Estimates, from a fitted model

# ML-estimated high-frequency dielectric constant
Cr2Cu0.1Ni0.9S4: 13.0
Sm2CuS4: 7.7
Tm2Bi6Se9S3: 14.7
YHf9N13: 8.9
Er2Mg6Ti4O17: 3.99
Cs3P: 6.6
AlAgGeS4: 5.4
Cs7Hg3Cl13: 2.72
beryllium phosphide: 8.2
LaMgF5: 2.24
La2CdO4: 4.34
NiIn2Se4: 8.5
lutetium(III) bromide: 3.45
As0.03P0.97: 9.8
auric sulfide: 9.4
KAlTlAgSe4: 6.1
Ba4TiN4: 6.2
KSi3: 10.8
Pb0.95Ge0.05O: 6.1
CdI: 5.9
Fe2W3O8 (P63mc): 5.7
BeZnTe2: 7.1
LaAlS3: 6.9
Al2FeCoO6 (No. 167): 4.50
Rb3SnF5: 2.31
Y2Mg4NiSeO7: 3.94
Pb1.83Mg0.2Nb1.8O6.39: 5.7
Sn2Bi2Te4Se: 33.9
Ca3AgBr7: 3.23
Yb3FeIr2O10: 7.0
Cs2Nd2Ni3S7: 6.0
BeAlF5: 1.79